Values estimated by a neural network for real and hypothetical materials (not first-principles results).

| Compound | Symmetry | System | Functional | Remark | Result |
|---|---|---|---|---|---|
| Ga3Rh7Sn2 | R-3m | neutral Rh vacancy, Rh-rich conditions | ML-r2SCAN | - | E_form 0.71 eV |
| BiWO4F | C2/m | - | ML-GW (G0W0 from r2SCAN) | - | estimated band-gap energy 6.13 eV |
| InSbS4 | P2/m | (001) surface, from the bulk band edges | ML-HSE06 | - | E_vac − E_VBM 6.95 eV |
| tetragonal CoPt(101) with a tetragonal MgF2(100) overlayer | - | - | ML-r2SCAN+rVV10 | this method failed a lab check | work of interfacial separation 0.80 J/m^2 |
| Ba2La2CeSe2F9 | P4mm | - | ML-r2SCAN | - | shear modulus μ 33.0 GPa |
| SrCaSn | Pnma | Sb-for-Sn substitution | ML-r2SCAN with HSE06 band edges | further charges may be stable | charge-state transition level (+1/0) referenced to the VBM 0.67 eV |
| orthorhombic BaSiO3(001) covered by rhombohedral RbSmSe2(10-14) | - | - | ML-r2SCAN+rVV10 with HSE06 band edges | 4f levels left out | valence band lineup (film measured from the substrate) 2.52 eV |
| C2H7N3S | P21/c | - | ML-r2SCAN | - | static dielectric constant 4.46 |